Estimated by a model fitted to DFT

According to estimated r2SCAN, Pd in interstitial configuration carrying total charge 0 in zinc-blende CdTe has a long-range migration barrier of 0.47 eV.
According to estimated r2SCAN, vacancy-assisted Bi on C sites (with V_C) in the +2 charge state in 3C-SiC has a kinetic barrier to long-range diffusion of 6.84 eV.
At the ML-estimated r2SCAN level, Si_i(-2) in Al2O3 (space group C2/m) (θ-phase) shows a long-range migration barrier of 0.91 eV.